Estimated by a model fitted to DFT

At the ML-DFT-r2SCAN level, C-vacancy-assisted migration of C-site Zr in 3C-silicon carbide (net charge 0) shows a migration barrier of 5.33 eV. At the ML-estimated DFT-HSE06 level, a Si–Ga defect pair (Si$_{\mathrm{N}}$–Ga$_{\mathrm{B}}$) in h-boron nitride in P6$_{3}$/mmc shows an E$_{b}$ (Fermi energy at mid-gap, positive = bound) of 0.98 eV. At the surrogate DFT-HSE06 level, a vacancy–P defect pair (V$_{\mathrm{Hf}}$–P$_{\mathrm{O}}$) in ferroelectric orthorhombic hafnia shows an E$_{b}$ (neutral pair from neutral constituents, positive = bound) of 6.84 eV. At the surrogate DFT-HSE06 level, Y on Ga's site next to interstitial N in wurtzite GaN in P63mc shows an E$_{b}$ (Y$_{\mathrm{Ga}}^{0}$ + N$_{\mathrm{i}}^{0}$ -> (Y$_{\mathrm{Ga}}$–N$_{\mathrm{i}}$)$^{0}$, positive = bound) of 0.32 eV.